Estimated by a model fitted to DFT

crystal & method & W_sep [J/m^2] \\
\hline
cubic GaSb(111)B on a cubic GeTe(111) substrate & surrogate r2SCAN+rVV10 & 0.82 \\